Surrogate-model predictions (not simulated directly):

ML-r²SCAN predicts that glassy NbSiP (atomic ratio Nb:Si:P = 21:67:12) (remark: a learned potential made the glass) has a material density of 4.65 g/cc.